Estimates for ideal, clean interfaces

* hexagonal LaZn5(10-10)/NiAs-type RhTe(10-10) interface: estimated r2SCAN+rVV10 ideal work of separation (W_sep) 2.17 J m⁻²
* P6222 NbGe2(10-10) on Pm-3m ScF3(110): estimated r2SCAN+rVV10 (remark: this method failed a lab check: work of separation) ideal work of separation (W_sep) 0.9 J m⁻²
* P4/nmm SrTiN2(001) on R-3m YOF(0001): estimated r2SCAN+rVV10 ideal work of separation (W_sep) 0.48 J m⁻²
* Pnma ZrPtGe(100) on P6422 TaSi2(10-10): estimated r2SCAN+rVV10 ideal work of separation (W_sep) 4 J m⁻²
* cubic pyrochlore Ca2Ta2O7(110)/monoclinic ScTaO4(110) interface: estimated r2SCAN+rVV10 ideal work of separation (W_sep) 1.37 J m⁻²
* tetragonal YSi2(101)/full-Heusler Co2FeAl(110) interface: estimated r2SCAN+rVV10 ideal work of separation (W_sep) 3.25 J m⁻²
* tetragonal MgH2(101)/cubic K2O(111) interface: estimated r2SCAN+rVV10 ideal work of separation (W_sep) 0.27 J m⁻²
* face-centered cubic Pt(111)/cubic NaBr(110) interface: estimated r2SCAN+rVV10 (remark: this method failed a lab check: work of separation) ideal work of separation (W_sep) 0.72 J m⁻²
* cubic TmAu(110)/hexagonal AlB2(10-12) interface: estimated r2SCAN+rVV10 ideal work of separation (W_sep) 2.71 J m⁻²
* Fm-3m RbF(100) on Fm-3m SrF2(110): estimated r2SCAN+rVV10 ideal work of separation (W_sep) 0.69 J m⁻²
* Td-TaIrTe4(001)/hexagonal LaCu2(10-10) interface: estimated r2SCAN+rVV10 ideal work of separation (W_sep) 1.33 J m⁻²
* Cmcm NiB(010) on P42/mnm RuO2(110): estimated r2SCAN+rVV10 ideal work of separation (W_sep) 1.71 J m⁻²